Estimates, from a fitted model

Columns: ML-estimated energy gap [eV]; ML-estimated atomic volume [Å³]
Li0.03Cu2.02Mn0.98Sn0.99Se4 is 1.22, 23.8
Ba0.25Zn0.75AlF5 is 8.82, 11.67
LiIn(PO3)4 is 5.98, 12.47
Lu0.4Al0.6PO4 is 8.01, 11.24
Ca2As2Se5 is 1.55, 25.7
BaAl2SiSe6 is 3.19, 26.1
Cs0.95K0.05SbTe2 is 0.50, 40.6
Ca3TeN is 1.78, 23.0